compound; space group; system; method; remark; result
TlCoTe2; P-3m1, No. 164; (01-12) facet; ML-DFT-r2SCAN; -; work function 4.32 eV
TmNbO4; P2/c, No. 13; pair of Nb_Tm and Tm_Nb antisite defects, charge: 0; ML-DFT-r2SCAN; -; swap energy ΔE_swap for two nearby atoms 2.35 eV
Sr3Fe2TeO9; P63mc, No. 186; -; ML-r²SCAN+U and HSE06; -; low-frequency dielectric constant 24.0
NaSbO3/BiInO3 heterojunction grown on PrScO3(001); -; -; an ML model of a dielectric-dependent hybrid with spin–orbit coupling; this method failed a lab check; electron barrier from NaSbO3 into BiInO3 2.07 eV
Cu; -; isolated Pd solute atom; ML-DFT-r2SCAN; -; dissolution energy from the elemental solute -0.33 eV
Ag2HgSiTeSe3; Cm, No. 8; point defect V_Hg; ML-r²SCAN with HSE06 band edges; further charges may be stable; E(0/-1) - E_VBM 0.11 eV
YNiAl4Pb2; R-3m, No. 166; (10-14) facet; ML-DFT-r2SCAN; -; work function 4.00 eV
HgMg3S4; I-42m; -; ML-DFT-r2SCAN; -; low-frequency dielectric constant 8.4